Estimated by a model fitted to DFT

We ran ML-estimated r²SCAN+rVV10 on the Fd-3m Ge(110)/I4/mmm Ba2ZnN2(001) interface and found that its work per unit area to separate the interface into two free surfaces is 0.99 J/m2. We ran ML-estimated r²SCAN+rVV10 on the Pm-3n Nb3Sn(111)/P6_3/mmc Be(10-10) interface and found that its work per unit area to separate the interface into two free surfaces is 3.78 J/m2.